Estimates, from a fitted model

Each compound, then its ML-estimated band gap E_g [electron-volts]
Sc11Ta0.03Nb2.97O24 = 4.1
Li2CrTeO6 (No. 146) = 2.4
Ba3GaO4Cl = 4.7
CrP0.98V0.02O4 = 3.3
Ba3As0.7P0.3N = 1.0
Na1.8Li0.2O = 3.7
CsLaS4Sn = 3.0
Ag2Ru0.02Mo0.98O4 = 3.3
CsPbI1.4Br1.6 = 2.1
Cs2AgYCl6 = 5.4
LiY3Cl2O4 = 6.0
Sr2Ca2As2O = 1.6
KErCl3.6O0.4 = 5.6
Ni0.12H1.88 = 8.7
InHSe2 = 2.2
Pb0.6Sn0.4S (No. 62) = 1.0
Cd0.46Mg0.54Te = 2.4
KNdTe3.98S0.02 = 0.9
CuInSe1.91Te0.09 = 1.0
CsK2P (Fm-3m) = 1.2
Cs2AgBiBr5.65I0.35 = 2.2
osmium disilicide = 0.9
KAuBr3 = 1.5
Ge0.15Pb0.85Se = 0.26